Estimated by a model fitted to DFT

| crystal | symmetry | case | theory | result |
|---|---|---|---|---|
| monoclinic hafnium(IV) oxide | #14 | copper-for-hafnium substitution neighboring a hafnium vacancy | surrogate HSE06 | association energy (positive if bound) for neutral pair from neutral constituents 1.24 eV |
| elemental silicon-I | - | selenium on a lattice site neighboring sodium at an interstitial site | ML-HSE06 | association energy (positive if bound) for E_F at the VBM -0.75 eV |